Estimates for ideal, clean interfaces

We ran ML-predicted r2SCAN+rVV10 on P63/mmc Sr(10-10) on P63/mmc Zn(10-10) and found that its work of separation per unit area is 1.41 J m⁻².
When Im-3m W (100) grown on Pm-3m Na3OCl (100) is calculated with ML-predicted r2SCAN+rVV10 (remark: this method failed a lab check: work of separation), the work of separation per unit area is 2.38 J m⁻².
When P63/mmc Ti (0001) grown on Fm-3m Pd (111) is calculated with ML-predicted r2SCAN+rVV10, the work of separation per unit area is 5.72 J m⁻².
When P21/m Ir4Si5 (001) grown on C2/m SrBi2O4 (100) is calculated with ML-predicted r2SCAN+rVV10 (remark: this method failed a lab check: work of separation), the work of separation per unit area is 0.96 J m⁻².
When the MoN (10−11) (δ-MoN type)–Al3Sc (111) interface is calculated with ML-predicted r2SCAN+rVV10 (remark: this method has passed no lab check, and failed one on pairs that react), the interface separation energy is 3.35 J m⁻².
When Fm-3m Fe3Si (110) grown on Fm-3m K2SiF6 (111) is calculated with ML-predicted r2SCAN+rVV10 (remark: this method failed a lab check: work of separation), the work of separation per unit area is 0.18 J m⁻².
When Pm-3m ScPt (110) grown on Pm-3n Mo3Ge (110) is calculated with ML-predicted r2SCAN+rVV10, the work of separation per unit area is 3.39 J m⁻².
When Pm-3m BaNbO3 (100) grown on P42/m PdS (001) is calculated with ML-predicted r2SCAN+rVV10 (remark: this method failed a lab check: work of separation), the work of separation per unit area is 1.96 J m⁻².
We ran ML-predicted r2SCAN+rVV10 on P63/mcm Zr5Si3 (0001) grown on F-43m AlP (111)A (remark: this method failed a lab check: work of separation) and found that its work of separation per unit area is 2.79 J m⁻².
When I4/mmm In(101) on P3121 BaZnO2(01-12) is calculated with ML-predicted r2SCAN+rVV10 (remark: this method failed a lab check: work of separation), the work of separation per unit area is 0.88 J m⁻².
When P4/nmm LaOBr(001) on R3m InSe(0001) is calculated with ML-predicted r2SCAN+rVV10, the work of separation per unit area is 0.17 J m⁻².
When P63/mmc Ru (0001) grown on P4/mmm K2PdCl4 (001) is calculated with ML-predicted r2SCAN+rVV10 (remark: this method failed a lab check: work of separation), the work of separation per unit area is 0.32 J m⁻².